Q: What does ML-r2SCAN+rVV10 give for amorphous 46Al₂O₃-12.7In₂O₃-25.4ZnO-15.9SnO₂ (mol%) (remark: a learned potential made the glass)?
A: The formation energy E_f is -2.57 eV atom⁻¹.

Q: What does ML-r2SCAN+rVV10 give for a-Al₅₅H₄₅ (1.704 g/cc) (remark: a learned potential made the glass)?
A: The formation energy E_f is -0.10 eV atom⁻¹.